ML-r²SCAN+U gives BaCoF4 (I41/a) an energy separation to the next valence band of the same spin of 0.004 eV.

ML-r²SCAN+U predicts that BiNiTaO6 (P42nm) has an energy separation to the next valence band of the same spin of 0.000 eV.

ML-r²SCAN+U gives InCrMo2O8 (P-3m1) an energy separation to the next valence band of the same spin of 0.187 eV.

ML-r²SCAN+U gives Sr2NiF6 (P42/mnm) an energy separation to the next valence band of the same spin of 0.000 eV.

ML-r²SCAN+rVV10 predicts that Ta2Nb2CrGaF24 (P-1) has an energy separation to the next valence band of the same spin of 0.116 eV.

ML-r²SCAN+rVV10 predicts that Hf4H6N14Ni (P-1) has an energy separation to the next valence band of the same spin of 0.240 eV.

ML-r²SCAN+rVV10 predicts that LaGd7Te4SeS7 (Pm) has an energy separation to the next valence band of the same spin of 0.152 eV.

ML-r²SCAN+U predicts that MnNiTeF6 (Imma) has an energy separation to the next valence band of the same spin of 0.163 eV.